Approximate values from a learned model for real and hypothetical materials

When an oxygen-site vacancy (V_O) in NaReSiO₆ [C2/c] is calculated with ML-HSE06 (remark: further charges may be stable), the (+/0) thermodynamic transition level above the valence band edge is 3.4 eV.
We ran ML-HSE06 on a substitutional chlorine impurity at the oxygen site (Cl_O) in ordered Mg₀.₇₅Zn₀.₂₅O [Pm3̄m] (remark: further charges may be stable) and found that its (+/0) thermodynamic transition level above the valence band edge is 4.2 eV.
We ran ML-HSE06 on O on As's site in LiBaAs [P-6m2] (remark: further charges may be stable) and found that its (+/0) thermodynamic transition level above the valence band edge is 1.1 eV.
We ran ML-r2SCAN with HSE06 band edges on interstitial Cu in ScCuSe2 [C2/m] (remark: further charges may be stable) and found that its (+/0) thermodynamic transition level above the valence band edge is 1.4 eV.